Output of a DFT surrogate for possibly hypothetical materials (not calculations).

[ML-r²SCAN, of the electrons alone, at long wavelengths] W₃Ge₂O₁₃ in P1: birefringence Δn = 0.188
[ML-r²SCANh, of the electrons alone, at long wavelengths] NiZnCrO₄F₂ in P2/c: birefringence Δn = 0.249
[ML-HSE06] BaSr2Si3O9 in P-1: birefringence Δn = 0.020
[ML-r²SCAN+U and HSE06] AlTlF₆ in C2/c: birefringence Δn = 0.030
[ML-HSE06] MgSnGeAsP in P1: birefringence Δn = 0.313
[ML-r2SCAN] MoNbF₅ in P2₁/c: birefringence Δn = 0.202
[ML-r2SCAN] CsSn₂Cl₅ in C2/c: birefringence Δn = 0.165
[ML-r2SCAN] Sr5OS4 in I-4m2: birefringence Δn = 0.007
[ML-r²SCAN, of the electrons alone, at long wavelengths] La₂YIn₃Te₆ in C2/m: birefringence Δn = 0.160
[ML-r2SCAN] K₃PH₅ in C2: birefringence Δn = 0.056
[ML-r²SCAN+U and HSE06] LaCrO₃ in Imma: birefringence Δn = 0.033
[ML-HSE06] BiCrO₄F in C2/m: birefringence Δn = 0.120
[ML-r2SCAN] Zn₄Cd₄Hg₂Se₅S₆ in Fdd2: birefringence Δn = 0.043
[ML-r²SCAN+U and HSE06] LaTi₃O₉ in Cc: birefringence Δn = 0.263
[ML-r2SCAN] Fe₃AsO₆ in R3: birefringence Δn = 0.132
[ML-r2SCAN] FrRbRaSrBi₂ in Pmc2₁: birefringence Δn = 0.080